A machine-learned model estimated all of the following values to approximate the stated functional; they are not calculations or measurements. Some random noise has been added.

Note on Sr(001)/BaO-ended cubic perovskite-type BaZrO3(001) with 6.4 hydrogen atoms per square nanometre between film and substrate (remark: not checked against measurements): relaxed interfacial work of separation with surrogate r²SCAN is 0.6 J/m2.
We consider the Ni(111)/ZrO2(111) (baddeleyite type) boundary decorated with fluorine at a dose of 5.1e14 cm^-2 (remark: this method failed a lab check: a work of adhesion's change between two substrates), for which the surrogate r²SCAN+rVV10 separation energy per unit area (after relaxation, impurity kept on the side that minimizes the energy) is 1.5 J/m2.
[surrogate r²SCAN+rVV10] The work of separation for Os(0001) on C-ended tungsten carbide-type WC(0001) with titanium at 4.6 atoms per nm² between them (remark: this method has passed no lab check, and failed one on pairs that react) is 2.83 J/m2.
The entry for the CuAu(101)/Ti-ended aluminium diboride-type TiB2(0001) junction incorporating 5.3 atoms of chromium per square nanometre (remark: this method has passed no lab check, and failed one on pairs that react) records the surrogate r²SCAN+rVV10 relaxed interfacial work of separation as 3.8 J/m2.
